Surrogate-model predictions

The Ca_Al-Al_i complex in wurtzite AlN was studied in estimated HSE06 (remark: shallow levels aren't counted), where its E(+2/0) - E_VBM equals 4.41 eV.
Within surrogate HSE06, the Sn_La-Be_i complex in A-La2O3 (remark: shallow levels aren't counted) is found to have an E(+3/+1) - E_VBM of 3.31 eV.
Within ML-estimated HSE06, the N_O-Cu_i complex in orthorhombic Hf1 O2 (Pca2_1) (remark: shallow levels aren't counted) is found to have an E(+5/+3) - E_VBM of 1.23 eV.
Na on Zr's site next to Sr on Zr's site in monoclinic ZrO2 (P21/c) was studied in surrogate HSE06 (remark: shallow levels aren't counted), where its E(-3/-5) - E_VBM equals 2.44 eV.
Within ML-estimated HSE06, Ge on Hf's site next to Sb on Zr's site in HfZrO4 (Pc) (an ordered alloy) (remark: shallow levels aren't counted) is found to have an E(-1/-3) - E_VBM of 4.34 eV.
Within surrogate HSE06, the Fe_Be-F_i complex in wurtzite BeO (P6_3mc) (remark: shallow levels aren't counted) is found to have an E(0/-1) - E_VBM of 4.45 eV.
Within ML-predicted HSE06, the F_As-O_As complex in B3 AlAs (remark: shallow levels aren't counted) is found to have an E(+3/+2) - E_VBM of 0.47 eV.
The Ga_P-V_P complex in ZB InP was studied in ML-predicted HSE06 (remark: shallow levels aren't counted), where its E(+2/+1) - E_VBM equals 0.33 eV.
The In_Ga-Ta_Ga complex in alpha-GaN was studied in ML-HSE06 (remark: shallow levels aren't counted), where its E(+1/0) - E_VBM equals 2.99 eV.
The Li_Sn-S_O complex in romarchite (SnO) was studied in estimated HSE06 (remark: shallow levels aren't counted), where its E(+1/0) - E_VBM equals 0.28 eV.
Within estimated HSE06, the Pd_Si-Co_i complex in diamond cubic Si (Fd-3m) (remark: shallow levels aren't counted) is found to have an E(+1/0) - E_VBM of 0.48 eV.
Within estimated HSE06, Mn on Ga's site next to N on O's site in β-Ga2O3 (C2/m) (remark: shallow levels aren't counted) is found to have an E(+5/+3) - E_VBM of 0.55 eV.
The Fe_Ge-N_i complex in rutile GeO2 (P4_2/mnm) was studied in surrogate HSE06 (remark: shallow levels aren't counted), where its E(+3/+2) - E_VBM equals 0.2 eV.
The Ag_Cu-W_Cu complex in cuprite Cu2O was studied in ML-predicted HSE06 (remark: shallow levels aren't counted), where its E(+1/0) - E_VBM equals 1.52 eV.
Ga on W's site next to Hf on W's site in 2H-WS2 (P63/mmc) was studied in ML-HSE06 (remark: shallow levels aren't counted), where its E(-1/-2) - E_VBM equals 0.55 eV.
Si on Ti's site next to interstitial Cl in anatase TiO2 (I41/amd) was studied in estimated HSE06 (remark: shallow levels aren't counted), where its E(+2/+1) - E_VBM equals 0.62 eV.
Within ML-predicted HSE06, the As_B-O_As complex in cubic BAs (remark: shallow levels aren't counted) is found to have an E(+1/0) - E_VBM of 1.39 eV.
The Na_In-H_i complex in bixbyite In2O3 (Ia-3) was studied in surrogate HSE06 (remark: shallow levels aren't counted), where its E(0/-1) - E_VBM equals 0.71 eV.
The La_C-Sn_C complex in cubic C (Fd-3m) was studied in surrogate HSE06 (remark: shallow levels aren't counted), where its E(+2/+1) - E_VBM equals 0.43 eV.
Within ML-HSE06, the In_Ca-Zr_Ca complex in α-CaF2 (remark: shallow levels aren't counted) is found to have an E(-1/-2) - E_VBM of 9.33 eV.
Br on S's site next to Ge on Zn's site in zinc-blende ZnS (F-43m) was studied in ML-estimated HSE06 (remark: shallow levels aren't counted), where its E(+3/+1) - E_VBM equals 0.95 eV.
Within ML-predicted HSE06, the Al_Sn-Ge_Sn complex in rutile SnO2 (remark: shallow levels aren't counted) is found to have an E(+1/0) - E_VBM of 0.45 eV.
Within estimated HSE06, Se on O's site next to interstitial N in alpha-quartz SiO2 (P3221) (remark: shallow levels aren't counted) is found to have an E(0/-1) - E_VBM of 4.25 eV.
The La_Al-Nb_Al complex in theta-Al2O3 (C2/m) was studied in surrogate HSE06 (remark: shallow levels aren't counted), where its E(+1/0) - E_VBM equals 4.3 eV.
The Ba_Mg-Ga_O complex in rock-salt MgO was studied in ML-predicted HSE06 (remark: shallow levels aren't counted), where its E(+3/+1) - E_VBM equals 2.49 eV.
Al on Zn's site next to Ge on Zn's site in ZnTe (F-43m) was studied in surrogate HSE06 (remark: shallow levels aren't counted), where its E(+3/+1) - E_VBM equals 0.53 eV.
Within ML-HSE06, the Ca_Ga-Cu_Ga complex in cubic GaP (remark: shallow levels aren't counted) is found to have an E(-1/-2) - E_VBM of 0.57 eV.
Within surrogate HSE06, P on Si's site next to interstitial K in beta-Si3N4 (P63/m) (remark: shallow levels aren't counted) is found to have an E(+2/0) - E_VBM of 2.91 eV.
Within ML-estimated HSE06, the As_Si-Si_i complex in zinc-blende Si0.5Ge0.5 (modeled as an ordered alloy) (remark: shallow levels aren't counted) is found to have an E(+3/+1) - E_VBM of 0.1 eV.
The Se_Sb-Se_Sb complex in zinc-blende GaSb (F-43m) was studied in ML-HSE06 (remark: shallow levels aren't counted), where its E(+2/0) - E_VBM equals 0.63 eV.
The C_S-Cu_i complex in molybdenite (MoS2) (P6_3/mmc) was studied in surrogate HSE06 (remark: shallow levels aren't counted), where its E(0/-1) - E_VBM equals 0.5 eV.
Within ML-estimated HSE06, the Ga_C-I_C complex in 4H-SiC (remark: shallow levels aren't counted) is found to have an E(0/-1) - E_VBM of 3.06 eV.